Machine-learning estimates, not calculations

ML-estimated r2SCAN+rVV10 run on film of tantalum hemicarbide (01-11) on cubic germanium telluride (100) (remark: this method failed a lab check: work of separation) finished: work of separation = 2.15 J/m²
ML-estimated r2SCAN+rVV10 run on film of bismuth(0001) on neodymium oxide (0001) (remark: this method failed a lab check: work of separation) finished: work of separation = 0.32 J/m²
ML-estimated r2SCAN+rVV10 run on P-3m1 Nd2O2Se(01-11) on P21/c NdS2(100) finished: work of separation = 1.19 J/m²
ML-estimated r2SCAN+rVV10 run on film of niobium(100) on pentamolybdenum trisilicide (100) finished: work of separation = 4.67 J/m²
ML-estimated r2SCAN+rVV10 run on Pm-3m YbHg(110) on Fm-3m Au(111) finished: work of separation = 2.52 J/m²
ML-estimated r2SCAN+rVV10 run on Pm-3m Ni3Ge(111) on F-43m NiMnSb(100) finished: work of separation = 3.11 J/m²
ML-estimated r2SCAN+rVV10 run on film of scandium monogermanide (001) on tantalum pentoxide (100) (remark: this method failed a lab check: work of separation) finished: work of separation = 1.45 J/m²
ML-estimated r2SCAN+rVV10 run on F-43m ZnSe(110) on P4/nmm CaHBr(001) finished: work of separation = 0.24 J/m²